Calculated results with some random noise added

zinc-blende ZnSe (F-43m), N on Se's site next to a vacancy of Zn by approximate HSE06 (remark: N_Se–v_Zn can rearrange into a lower defect) -> transition level above valence band (-2/-3) 1.9 eV
β-gallium oxide, Li-Fe pair (Li_Ga–Fe_Ga) by approximate HSE06 -> transition level above valence band (0/-1) 1.29 eV
baddeleyite-type hafnium oxide, N-Ti pair (N_i–Ti_Hf) by approximate HSE06 (remark: Ti_Hf–N_i can rearrange into a lower defect) -> transition level above valence band (+1/-1) 2.17 eV
hexagonal boron nitride, O-C pair (O_N–C_B) by approximate HSE06 -> transition level above valence band (-1/-2) 5.21 eV
carbon (Fd-3m, no. 227), Sn-B pair (Sn_C–B_C) by approximate HSE06 -> transition level above valence band (+1/0) 0.68 eV
bixbyite In2O3 (Ia-3), C on O's site next to Ga on In's site by approximate HSE06 (remark: C_O–Ga_In(+6) may not be converged) -> transition level above valence band (+6/+4) 1.24 eV
α-quartz SiO2 (P3221), N on O's site next to interstitial Li by approximate HSE06 -> transition level above valence band (+1/0) 1.88 eV
w-aluminum nitride, Zr-O pair (Zr_Al–O_N) by approximate HSE06 -> transition level above valence band (-1/-2) 5.55 eV
alpha-Al2O3 (R-3c), C on O's site next to Ti on Al's site by approximate HSE06 (remark: C_O–Ti_Al(-3) has rearranged away from the named sites) -> transition level above valence band (-2/-3) 8 eV
cubic scandium oxide, vacancy-Mg pair (V_O–Mg_Sc) by approximate HSE06 (remark: at or just beyond a band edge in HSE06) -> transition level above valence band (-1/-2) 5.13 eV
silicon-I, Fe-Au pair (Fe_i–Au_Si) by approximate HSE06 -> transition level above valence band (+1/0) 0.5 eV
zincite (zinc oxide), vacancy-Na pair (V_O–Na_Zn) by approximate HSE06 -> transition level above valence band (+1/-1) 2.1 eV
quartz-type germanium dioxide, N atom occupying an O lattice site by approximate HSE06 (remark: the host may rearrange around N_O(+2)) -> transition level above valence band (+2/+1) 0.74 eV
wurtzite GaN (P63mc), Mg on Ga's site next to Sc on Ga's site by approximate HSE06 -> transition level above valence band (0/-1) 0.33 eV